About these data: all values are estimated by a machine-learned model of the named method and are neither calculated nor measured. Some random noise has been added.

Density functional theory with ML-estimated r2SCAN+rVV10 puts the relaxed work of separation for the Bi(0001)/V-terminated VB₂(0001) (aluminium diboride type) stack with 10.5 atoms of O per square nanometre between the layers (remark: this method has passed no lab check, and failed one on pairs that react) at 0.55 J/m².
Checked the ML-estimated r2SCAN work of separation (relaxed separated slabs minus the joined interface, per unit area, with the impurity on its preferred side) for CuAu(101) on Nb₂C(01-11) (anti-CdI2 type) with B at 0.25 monolayer coverage where the two meet (remark: not checked against measurements) and got about 2.94 J/m².
For a defect pair of a Sc vacancy and Cr in an interstitial position in cubic Sc2O3, we find the ML-estimated HSE06 pair binding energy (neutral defects, positive if bound) to be 9.1 eV.
The ML-estimated HSE06 functional places the pairing energy for neutral pair from neutral constituents (positive means attraction) for the Fe_i–H_i center in cassiterite (SnO2) at 0.4 eV.
Density functional theory with ML-estimated r2SCAN puts the relaxed adhesion energy (work per area to split the interface, minimized over which surface keeps the impurity) for the Ag(111)-on-Ti-terminated Ti₅Si₃(10-11) (Mn5Si3 type) interface carrying N impurities at 1.4e15 cm⁻² (remark: not checked against measurements) at 0.4 J/m².
ML-estimated HSE06 | Te$_\text{N}$–Br$_\text{N}$ in beta-trisilicon tetranitride | binding energy of the complex for neutral pair from neutral constituents (energy cost of separating the pair) | 0.0 eV
The ML-estimated HSE06 value of the Eb for neutral pair from neutral constituents (> 0 is attractive) for Au on Ga's site next to N on Sb's site in zinc-blende GaSb (F-43m) is 0.24 eV.
Method: ML-estimated HSE06; property: binding energy (positive if they attract) (between neutral defects); structure: a Mn interstitial paired with a Fe interstitial in diamond-cubic Ge; value: about 2.10 eV.
For the interface between Mo(110) and Mo-terminated SrMoO₃(001) (cubic perovskite type) containing 1.1e15 atoms/cm² of Zr (remark: this method has passed no lab check, and failed one on pairs that react), the relaxed work of separation (impurity left on the energetically preferred surface) at the ML-estimated r2SCAN+rVV10 level of theory is 3.4 J/m².
Estimated segregation energy per atom (most stable interface position minus a position inside the semiconductor) for the Mn_i defect at the junction of IrSi and SiGe(001) (remark: an idealized interface) (ML-estimated r2SCAN): -1.6 eV.
System: the Pt(111)-on-SnO₂(101) (rutile type) interface carrying S at 0.47 monolayer coverage (remark: this method failed a lab check: a work of adhesion's change between two substrates); functional: ML-estimated r2SCAN+rVV10; separation energy per unit area (after relaxation, impurity kept on the side that minimizes the energy): 0.5 J/m².
Entry for the complex formed by an interstitial nickel atom and substitutional carbon in Ge: ML-estimated HSE06 E_b (neutral pair from neutral constituents, positive if bound) = about 0.4 eV.
